Estimates for ideal, clean interfaces

surrogate r²SCAN+rVV10 run on Pd16S7 (110) [I-43m]/YAg (110) [Pm-3m] interface finished: work of separation W_sep = 3.49 J/m2
surrogate r²SCAN+rVV10 run on GaGeTe (0001) [R-3m]/TlI (010) [Cmcm] interface finished: work of separation W_sep = 0.26 J/m2
surrogate r²SCAN+rVV10 run on W (110) [Im-3m]/ZrPtGe (001) [Pnma] interface finished: work of separation W_sep = 4.19 J/m2
surrogate r²SCAN+rVV10 run on Hf (0001) [P6_3/mmc]/Zr2Si (101) [I4/mcm] interface finished: work of separation W_sep = 3.33 J/m2
surrogate r²SCAN+rVV10 run on Fm-3m TaN(100) on P3m1 CuScS2(11-20) (remark: this method failed a lab check: work of separation) finished: work of separation W_sep = 1.65 J/m2
surrogate r²SCAN+rVV10 run on P21/c MoO2(10-1) on P63/mmc Dy(10-10) finished: work of separation W_sep = 3.82 J/m2
surrogate r²SCAN+rVV10 run on NiSb2 (010) [Pnnm]/ScS (100) [Fm-3m] interface finished: work of separation W_sep = 1.02 J/m2
surrogate r²SCAN+rVV10 run on Im-3m Li(100) on Fm-3m SrF2(110) (remark: this method failed a lab check: work of separation) finished: work of separation W_sep = 0.69 J/m2
surrogate r²SCAN+rVV10 run on P6/mmm SrAg5(11-21) on R-3 ZnSnF6(01-12) (remark: this method failed a lab check: work of separation) finished: work of separation W_sep = 0.97 J/m2
surrogate r²SCAN+rVV10 run on Fm-3m Au(100) on P-3m1 AgScSe2(0001) (remark: this method failed a lab check: work of separation) finished: work of separation W_sep = 1.44 J/m2
surrogate r²SCAN+rVV10 run on P63/mmc Co(0001) on I4/mcm Co2B(211) finished: work of separation W_sep = 4.65 J/m2
surrogate r²SCAN+rVV10 run on ZrTe (10-11) [P-6m2]/HfSiO4 (101) [I4_1/amd] interface (remark: this method failed a lab check: work of separation) finished: work of separation W_sep = 1.8 J/m2
surrogate r²SCAN+rVV10 run on I4/mcm Ir3Si(101) on P63/mmc Hf(10-10) finished: work of separation W_sep = 5.56 J/m2
surrogate r²SCAN+rVV10 run on PrCd (100) [Pm-3m]/NiSi2 (111) [Fm-3m] interface finished: work of separation W_sep = 2.8 J/m2
surrogate r²SCAN+rVV10 run on TiAl (101) in contact with B-terminated MgB2 (10−14) (remark: this method has passed no lab check, and failed one on pairs that react) finished: work of separation W_sep = 2.64 J/m2
surrogate r²SCAN+rVV10 run on AlGaN2 (010) [Pmc2_1] [wurtzite (10-10)]/ZnO2H2 (001) [P2_12_12_1] interface finished: work of separation W_sep = 1.89 J/m2